ML estimates for real and hypothetical materials (not simulated directly).

Formula	Symmetry	Case	Method	Remark	(0/1−) thermodynamic transition level above the valence band edge [eV]
ordered Ge0.3125Si0.6875	P1	gallium replacing germanium	ML-r²SCAN with HSE06 band edges	further charges may be stable	0.0
RaHo4O7 (radium holmium oxide)	P-42m	ruthenium replacing radium	ML-r²SCAN with HSE06 band edges	further charges may be stable; 4f levels left out	3.5
Ba2TiO4 (barium titanium oxide)	P21/c	niobium replacing titanium	ML-DD-RSH-CAM	further charges may be stable	6.0
TiSnS3	P-1	N on S's site	ML-r²SCAN+rVV10 with HSE06 band edges	further charges may be stable	0.0
Nb2PS10	P21212	N on S's site	ML-r²SCAN+rVV10 with HSE06 band edges	further charges may be stable	0.9
LiC2O2	C2/m	fluorine replacing oxygen	ML-DFT-HSE06	further charges may be stable	2.5
Mn2GeO5	Pnnm	Mn on Ge's site	ML-r²SCAN with HSE06 band edges	further charges may be stable	2.1
WSe2 (tungsten selenide)	P63/mmc	iridium replacing selenium	ML-r²SCAN+rVV10 with HSE06 band edges	further charges may be stable	0.6
Na2TiV2PtO9	Pc	antisite oxygen on the sodium sublattice	ML-DFT-HSE06	further charges may be stable	1.0
Cs4Ga2S5 (cesium gallium sulfide)	P-1	arsenic replacing sulfur	ML-r²SCAN+rVV10 with HSE06 band edges	further charges may be stable	1.7
BaAg2Se2	Pnma	interstitial H	ML-DFT-HSE06	further charges may be stable	1.1
Sm2Ti3O9 (samarium titanium oxide)	P-3c1	iron replacing titanium	ML-DFT-HSE06	further charges may be stable; 4f levels left out	1.0
BaScAgSe3 (barium scandium silver selenide)	Cmcm	palladium replacing scandium	ML-DD-RSH-CAM	further charges may be stable	0.3
CuAl3P2Se2	P-4m2	germanium replacing phosphorus	ML-DD-RSH-CAM	further charges may be stable	0.8
Ag2CdGeS4	Pmn21	B on Ge's site	ML-DFT-HSE06	further charges may be stable	0.2
Mn2Zr3S8	C2/m	Sc on Zr's site	ML-DFT-HSE06	further charges may be stable	0.1